Crystal  Symmetry  Case  Theory  Remark  Result
monoclinic Ga₂Cd₃Zn₃Al₂Te₁₂  No. 5  -  ML-HSE06 hybrid DFT  -  estimated energy gap 1.90 eV
tetragonal Ga₃MgBa  No. 119  -  ML-r2SCAN meta-GGA  -  rigidity modulus 37.2 GPa
monoclinic ScDyCaSe₄  No. 10  neutral selenium vacancy, Se-rich chemical potentials  ML-r2SCAN meta-GGA  -  formation energy E_f 4.23 eV
Ti2RuPdBi2  I-42d  Ru vacancy  ML-HSE06 hybrid DFT  further charges may be stable  trap level Et − Ev (+1/0) 0.71 eV
Y4Cu3Ga  R3m  (11-20) surface  ML-r2SCAN meta-GGA  -  work function φ 3.36 eV
Mg in Co at 700 K  -  -  ML-r2SCAN meta-GGA  -  free energy of grain boundary segregation -0.52 eV
interface between a-Y₀.₇La₀.₃O₁.₅ and GaN  -  -  ML-r2SCAN with hybrid band edges  a learned potential made the glass; this method failed a lab check  electron injection barrier 1.52 eV
P6₃/mmc WSe₂(0001)/I4̄2d CuBSe₂(101) interface, fit 2  -  -  ML-r2SCAN+rVV10 with HSE06 band edges  -  VBO (film relative to the substrate) -0.33 eV
Na(110) coating on MoN-terminated MoN(112̄0)  -  -  ML-r2SCAN+rVV10  this method failed a lab check  interfacial work of separation 1.38 J m⁻²
1L MoSi₂N₄ supported on NbN(100)  -  -  ML-r2SCAN+rVV10  -  unrelaxed W_sep 0.66 J m⁻²
cubic NbAg₃I₄  No. 215  temperature: 300  ML-r2SCAN meta-GGA  -  isotopically pure average lattice thermal conductivity at 300 K (r2SCAN, BTE) 0.46 W/m·K
monolayer Bi2Se3 on Pd(100)  -  -  ML-r2SCAN+rVV10  -  unrelaxed W_sep 2.35 J m⁻²
TaPd2 on CdS(000-1)  -  -  ML-r2SCAN meta-GGA  -  interface energy per unit area 0.63 J m⁻²
Sr(111) coating on AlF₃(011̄2)  -  -  ML-r2SCAN+rVV10 with HSE06 band edges  -  electron injection barrier 1.99 eV
rhombohedral V₄PS₈  No. 160  -  ML-r2SCAN meta-GGA  -  ωp 1.15 eV
tetragonal Co₂Y₂ZnSi₃O₁₂  No. 142  neutral oxygen vacancy, O-rich chemical potentials  ML-r2SCAN+U  -  formation energy E_f 5.96 eV